Machine-learning estimates, not calculations

Formula & Method & Remark & Interfacial work of separation [J/m2] \\
\hline
ErMg (100)/HfC (100) interface & ML-estimated r2SCAN+rVV10 & - & 2.3 \\
ZrRu (110)/TaSi$_2$ (10$\bar{1}$1) interface & ML-estimated r2SCAN+rVV10 & - & 4.2 \\
Co$_2$MnSi (110)/YSi (010) interface & ML-estimated r2SCAN+rVV10 & - & 2.6 \\
NaNO$_3$ (10$\bar{1}$1)/t-HfO$_2$ (100) interface & ML-estimated r2SCAN+rVV10 & - & 0.8 \\
TiGa$_3$ (001)/Ta$_3$AlC$_2$ (0001) interface & ML-estimated r2SCAN+rVV10 & - & 4.5 \\
CaHCl (001)/KMgF$_3$ (110) interface & ML-estimated r2SCAN+rVV10 & - & 0.6 \\
F-43m VFeSb(110) on Cmcm AgCuS(010) & ML-estimated r2SCAN+rVV10 & - & 2 \\
I4/mmm Gd2BiO2(001) on R3m MoS2(0001) & ML-estimated r2SCAN+rVV10 & this method failed a lab check: work of separation & 2.2 \\
LaS (100)/TiSb$_2$ (110) interface & ML-estimated r2SCAN+rVV10 & - & 1.5 \\
ThIr$_5$ (11$\bar{2}$1)/hexagonal Co (10$\bar{1}$1) interface & ML-estimated r2SCAN+rVV10 & - & 4.1 \\
Cu (111)/ZnWO$_4$ (010) interface & ML-estimated r2SCAN+rVV10 & this method failed a lab check: a work of adhesion's change between two substrates & 0.8 \\
Y$_5$Si$_3$ (10$\bar{1}$0)/ZnWO$_4$ (010) interface & ML-estimated r2SCAN+rVV10 & this method failed a lab check: work of separation & 2.2 \\
Ir (110)/Ba$_3$V$_2$O$_8$ (01$\bar{1}$2) interface & ML-estimated r2SCAN+rVV10 & this method failed a lab check: work of separation & 1.1 \\
C2/m CuAl(10-1) on I4/mcm Co2B(101) & ML-estimated r2SCAN+rVV10 & - & 4 \\
Zr (0001)/LaPt$_2$ (111) interface & ML-estimated r2SCAN+rVV10 & - & 3.3 \\
Ir (111)/TiSi$_2$ (021) (Cmcm) interface & ML-estimated r2SCAN+rVV10 & - & 4.6 \\